monoclinic YNaGeS4 (P21, monoclinic) by ML-r²SCAN+rVV10 and r²SCAN → hole effective mass including the polaron correction 2.13 m0
monoclinic NbTlOCl4 (C2, monoclinic) by ML-r²SCAN+rVV10 and r²SCAN → hole effective mass including the polaron correction 2.08 m0
BaBi2Se2S2 (Cccm) by ML-r²SCAN+rVV10 and r²SCAN → hole effective mass including the polaron correction 0.58 m0
cubic Cu3Er3Sb4 (I-43d, cubic) by ML-r²SCAN+rVV10 and r²SCAN → hole effective mass including the polaron correction 0.80 m0
rhombohedral Hf7Ca2O16 (R-3, rhombohedral) by ML-r2SCAN meta-GGA → hole effective mass including the polaron correction 8.1 m0
orthorhombic Hg3CdAl2Te7 (Pmmm, orthorhombic) by ML-r²SCAN+rVV10 and r²SCAN → hole effective mass including the polaron correction 0.60 m0
rhombohedral cesium magnesium bromide (CsMgBr3) (R-3m, rhombohedral) by ML-r2SCAN meta-GGA → hole effective mass including the polaron correction 5.2 m0
monoclinic ErKS3 (Pm, monoclinic) by ML-r²SCAN+rVV10 and r²SCAN → hole effective mass including the polaron correction 1.55 m0
tetragonal CaZn2O4 (I41/a, tetragonal) by ML-r2SCAN meta-GGA → hole effective mass including the polaron correction 7.5 m0
rhombohedral ZnK4As2 (R-3m, rhombohedral) by ML-r²SCAN+rVV10 and r²SCAN → hole effective mass including the polaron correction 7.9 m0
orthorhombic Cu2SrI2 (Pnma, orthorhombic) by ML-r2SCAN meta-GGA → hole effective mass including the polaron correction 1.91 m0
rhombohedral GaInCa3O6 (R3m, rhombohedral) by ML-r2SCAN meta-GGA → hole effective mass including the polaron correction 8.1 m0
Sr2MgTaPO4 (P4/mmm) by ML-r²SCAN+rVV10 and r²SCAN → hole effective mass including the polaron correction 1.09 m0
spinel CdSc2S4 by ML-r²SCAN+rVV10 and r²SCAN → hole effective mass including the polaron correction 1.12 m0
tetragonal calcium titanate (CaTiO3) (P4mm, tetragonal) by ML-r2SCAN meta-GGA → hole effective mass including the polaron correction 3.30 m0
orthorhombic ZrCuNaS3 (Cmcm, orthorhombic) by ML-r2SCAN meta-GGA → hole effective mass including the polaron correction 1.25 m0
LaSi3N5 (P212121) by ML-r2SCAN meta-GGA → hole effective mass including the polaron correction 5.1 m0
SrGe2S5 (Pma2) by ML-r2SCAN meta-GGA → hole effective mass including the polaron correction 3.23 m0
monoclinic yttrium phosphate (YPO4) (C2/c, monoclinic) by ML-r2SCAN meta-GGA → hole effective mass including the polaron correction 9.6 m0
Ag3SbSe3 (P21/c) by ML-r2SCAN meta-GGA → hole effective mass including the polaron correction 0.99 m0
orthorhombic SnMgSb2 (Pna21, orthorhombic) by ML-r²SCAN+rVV10 and r²SCAN → hole effective mass including the polaron correction 0.309 m0
orthorhombic BaLiN (Pnma, orthorhombic) by ML-r2SCAN meta-GGA → hole effective mass including the polaron correction 3.42 m0
monoclinic CdMgLiSi10As7 (P21, monoclinic) by ML-r²SCAN+rVV10 and r²SCAN → hole effective mass including the polaron correction 0.60 m0
cubic ZnY2Se4 (Fd-3m, cubic) by ML-r²SCAN+rVV10 and r²SCAN → hole effective mass including the polaron correction 1.12 m0
tetragonal Bi2ScO4Cl (P4/mmm, tetragonal) by ML-r2SCAN meta-GGA → hole effective mass including the polaron correction 1.87 m0
rhombohedral Ir2ZrHfSb2 (R3m, rhombohedral) by ML-r2SCAN meta-GGA → hole effective mass including the polaron correction 0.58 m0
YSGG garnet by ML-r2SCAN meta-GGA → hole effective mass including the polaron correction 8.2 m0
monoclinic BeCaBaSiS5 (C2/c, monoclinic) by ML-r2SCAN meta-GGA → hole effective mass including the polaron correction 2.27 m0
orthorhombic Zn4BeTe4Se (Imm2, orthorhombic) by ML-r²SCAN+rVV10 and r²SCAN → hole effective mass including the polaron correction 0.41 m0
orthorhombic GdCuSrOS2 (Cmcm, orthorhombic) by ML-r2SCAN meta-GGA → hole effective mass including the polaron correction 1.93 m0
triclinic CdCu2SiS4 (P-1, triclinic) by ML-r²SCAN+rVV10 and r²SCAN → hole effective mass including the polaron correction 1.21 m0
orthorhombic HfNiSr2S5 (Cmc21, orthorhombic) by ML-r²SCAN+rVV10 and r²SCAN → hole effective mass including the polaron correction 2.09 m0